Estimated by a model fitted to DFT

At the ML-r2SCAN level, vacancy-assisted Fe on Ti sites (with V_Ti) carrying total charge 0 in TiO2 (anatase) shows a migration barrier of 2.42 eV. At the ML-estimated HSE06 level, S interstitial in charge state -2 in YOF (R-3m) (rhombohedral) shows a diffusion barrier of 1.52 eV. According to ML-estimated r2SCAN, interstitial Ni diffusion in GaN (P63mc) (wurtzite, charge +3) has a migration barrier of 1.46 eV. According to ML-estimated r2SCAN, Sr_Cu–V_Cu pair in Cu (fcc) has a migration barrier of 1.34 eV. According to ML-r2SCAN, W atom at an interstitial site, q = +2 in CdTe (zinc-blende) has a diffusion barrier of 1.04 eV. At the ML-HSE06 level, the +4 state of diffusing Ta interstitials in β-Ga2O3 shows a long-range migration barrier of 1.55 eV. According to surrogate r2SCAN, interstitial S atoms in the +2 charge state in SnO (P4/nmm) (tetragonal) has a migration energy of 1.07 eV. According to ML-predicted r2SCAN, Au migration by the interstitial mechanism in BAs (F-43m) (zinc-blende, charge +1) has an energy barrier for diffusion (excluding formation) of 1.24 eV.